Machine-learning estimates, not calculations

estimated r2SCAN+rVV10 run on Pm-3n Nb3Pt(111) on R-3m BaGeF6(11-20) (remark: this method failed a lab check: work of separation) finished: work of separation = 0.94 J/m2
estimated r2SCAN+rVV10 run on film of hexagonal nickel nitride (101̄1) on orthorhombic iridium monosilicide (101) finished: work of separation = 4.29 J/m2
estimated r2SCAN+rVV10 run on film of bcc tantalum(110) on tetragonal lutetium phosphate (110) (remark: this method failed a lab check: work of separation) finished: work of separation = 1.41 J/m2
estimated r2SCAN+rVV10 run on film of monoclinic molybdenum dioxide (101̄) on cubic lithium sulfide (110) (remark: this method failed a lab check: work of separation) finished: work of separation = 0.81 J/m2
estimated r2SCAN+rVV10 run on film of pyrochlore gadolinium titanate (110) on orthorhombic Sr₃GeO(100) finished: work of separation = 1.38 J/m2
estimated r2SCAN+rVV10 run on film of cubic lanthanum tristannide (100) on trigonal Ho₂O₂Se(0001) (remark: this method failed a lab check: work of separation) finished: work of separation = 1 J/m2
estimated r2SCAN+rVV10 run on film of tetragonal Pd₄Se(100) on cubic yttrium nitride (100) (remark: this method failed a lab check: work of separation) finished: work of separation = 2.33 J/m2
estimated r2SCAN+rVV10 run on Pm-3m ScRh3(111) on Cmcm ScGe(010) finished: work of separation = 3.09 J/m2
estimated r2SCAN+rVV10 run on I4/mcm Ta2Ni(211) on P-3m1 Er2O2Se(0001) (remark: this method failed a lab check: work of separation) finished: work of separation = 2.52 J/m2
estimated r2SCAN+rVV10 run on film of monoclinic tantalum triselenide (001) on cubic magnesium ditelluride (110) (remark: this method failed a lab check: work of separation) finished: work of separation = 0.39 J/m2
estimated r2SCAN+rVV10 run on film of cubic iron(111) on trigonal calcium metaantimonate (101̄1) (remark: this method failed a lab check: work of separation) finished: work of separation = 2.02 J/m2
estimated r2SCAN+rVV10 run on Pm-3m VTc(100) on Ibam SiSe2(010) (remark: this method failed a lab check: work of separation) finished: work of separation = 2.41 J/m2